Surrogate-model predictions

estimated HSE06 gives Bi on Ge's site next to interstitial N in Ge-I a binding energy of the complex formed via Bi_Ge(+1) + N_i(-1) → Bi_Ge–N_i(0) of 0.75 eV.

ML-HSE06 gives the S_N-Be_i pair in zinc-blende BN a binding energy of the pair in charge state +1 of 0.29 eV.

estimated HSE06 predicts that the Nb_Zr-W_Zr pair in monoclinic ZrO2 (remark: shallow levels aren't counted) has a +3/+2 level below the conduction band minimum of 2.36 eV.

surrogate HSE06 gives a complex of Hf on the Ga site and Re replacing a Ga atom in monoclinic Ga2O3 a binding energy of the +3 complex of -0.66 eV.

ML-predicted HSE06 gives a B atom occupying a Si site paired with Ga substituting for Si in beta-Si3N4 (remark: shallow levels aren't counted) a ε(-1/-2) above the valence band maximum of 1.65 eV.

ML-predicted HSE06 predicts that a complex of gallium substituting for oxygen and a Si_Cu substitution in Cu2O (space group Pn-3m) has a binding energy when E_F lies at the valence band's top of 0.29 eV.

ML-HSE06 predicts that Ta on the Hf site beside C substituting for Zr in Hf0.5Zr0.5O2 in hafnia's polar orthorhombic form, with Hf and Zr in alternate (001) planes has a complex binding energy, C_Zr(-2) + Ta_Hf(-1) → C_Zr–Ta_Hf(-3) of 1.17 eV.

ML-predicted r2SCAN gives interstitial Hf carrying total charge +1 in ZnSe (space group F-43m) (zinc-blende) a diffusion barrier of 1.46 eV.

surrogate r2SCAN predicts that the Zn_Mo-V_Mo pair in bcc Mo has a migration energy of 1.49 eV.

ML-HSE06 predicts that a complex of La in place of one Zn atom and Lu substituting for Zn in zinc-blende ZnTe (remark: shallow levels aren't counted) has a ε(+2/0) − E_V of 1.88 eV.

surrogate HSE06 gives a complex of an As_O substitution and a Sn_Al substitution in α-Al2O3 (remark: shallow levels aren't counted) a transition level above valence band (+4/+3) of 1.02 eV.

ML-HSE06 predicts that Ge substituting for Ga paired with a Ga_i interstitial in wurtzite GaN has a binding energy (positive if they attract) (Ge_Ga(+1) + Ga_i(+3) → Ge_Ga–Ga_i(+4)) of -1.53 eV.